Estimates for ideal, clean interfaces

Compound  Functional  Remark  Separation work [J/m²]
scandium oxysulfide (0001) (P63/mmc)/molybdenum ditelluride (0001) (P63/mmc)  ML-estimated r2SCAN+rVV10  -  0.43
Pm-3m LuPd(100) on P63mc PbI2(0001) [4H polytype]  ML-estimated r2SCAN+rVV10  this method failed a lab check: work of separation  1.13
iron(110) (Im-3m)/zirconia(100) (Pca21)  ML-estimated r2SCAN+rVV10  this method failed a lab check: work of separation  1.88
Immm Ti3B4(001) on I-42d AgInS2(101)  ML-estimated r2SCAN+rVV10  this method failed a lab check: work of separation  2.23
titanium nitride (100) (Fm-3m)/sodium bromide (110) (Fm-3m)  ML-estimated r2SCAN+rVV10  this method failed a lab check: work of separation  0.37
platinum manganese (101) (P4/mmm)/aluminum tetraoxycarbide (010) (Cmc21)  ML-estimated r2SCAN+rVV10  this method failed a lab check: work of separation  1.25
cesium auride (110) (Pm-3m)/gadolinium aluminate (001) (Pnma)  ML-estimated r2SCAN+rVV10  -  0.35
lead sulfide (100) (Fm-3m)/indium monoselenide (0001) (R3m)  ML-estimated r2SCAN+rVV10  -  0.29
Amm2 BaTiO3(100) on R-3m LiCoO2(10-14)  ML-estimated r2SCAN+rVV10  -  2.61
NdCd(110) (Pm-3m)/Co2MnGe(110) (Fm-3m)  ML-estimated r2SCAN+rVV10  -  3.11
I41/a HfGeO4(001) on Fm-3m CdO(100)  ML-estimated r2SCAN+rVV10  -  0.86
Pm-3m NdCd(100) on P-62m Pt2Ge(10-10)  ML-estimated r2SCAN+rVV10  -  4
P63/mmc Tl(10-10) on I41/amd HfSiO4(100)  ML-estimated r2SCAN+rVV10  this method failed a lab check: work of separation  0.52
RbDyO2(10-14) (R-3m)/LiTa3O8(110) (C2/c)  ML-estimated r2SCAN+rVV10  -  0.79
Nb3Pt(100) (Pm-3n)/tungsten(110) (Im-3m)  ML-estimated r2SCAN+rVV10  -  5.34
Pca21 ZrO2(210) on Immm CsS(011)  ML-estimated r2SCAN+rVV10  -  1.02
cesium chloride (110) (Pm-3m)/sodium chloride (100) (Fm-3m)  ML-estimated r2SCAN+rVV10  -  0.29
titanium diantimonide (112) (I4/mcm)/Mg2PN3(100) (Cmc21)  ML-estimated r2SCAN+rVV10  this method failed a lab check: work of separation  1.35
Pm-3m TiIr3(110) on Fm-3m Rh2P(110)  ML-estimated r2SCAN+rVV10  -  4.59
Im-3m Ta(100) on Pm-3n W(100)  ML-estimated r2SCAN+rVV10  -  5.53
RbHoS2(10-14) (R-3m)/lead telluride (111) (Fm-3m)  ML-estimated r2SCAN+rVV10  -  0.44
Ru5Si3(110) (Pbam)/Co2MnSi(110) (Fm-3m)  ML-estimated r2SCAN+rVV10  -  4.45
Pm-3m Sc3InN(111) on Pm-3m HoTl(111)  ML-estimated r2SCAN+rVV10  -  2.36
niobium nitride (100) (Fm-3m)/Co2FeAl(110) (Fm-3m)  ML-estimated r2SCAN+rVV10  -  2.63
PrCd(110) (Pm-3m)/strontium chloride (110) (Fm-3m)  ML-estimated r2SCAN+rVV10  this method failed a lab check: work of separation  0.59
SrGa4(112) (I4/mmm)/copper germanium telluride (010) (Imm2)  ML-estimated r2SCAN+rVV10  -  0.89
P4/mbm Hf3Ge2(110) on Pnma Sr3GeO(100)  ML-estimated r2SCAN+rVV10  this method failed a lab check: work of separation  1.63
lanthanum zirconate (110) (Fd-3m)/copper tantalum sulfide (110) (P-43m)  ML-estimated r2SCAN+rVV10  -  0.75
LaMg3(100) (Fm-3m)/zirconium monosilicide (111) (Cmcm)  ML-estimated r2SCAN+rVV10  -  1.89
lead(111) (Fm-3m)/LaCu2(0001) (P6/mmm)  ML-estimated r2SCAN+rVV10  -  1.73
I4/mcm W5Si3(101) on Fm-3m Ir(111)  ML-estimated r2SCAN+rVV10  -  5.28
Co2MnAl(110) (Fm-3m)/Bi2Al4O9(010) (Pbam)  ML-estimated r2SCAN+rVV10  this method failed a lab check: work of separation  1.18